Machine-learning estimates, not calculations

When Ni(001) on LaOCl(001) (matlockite structure) is calculated with ML-r2SCAN+rVV10 (remark: this method failed a lab check: a work of adhesion's change between two substrates), the ideal work of separation is 0.77 J m-2.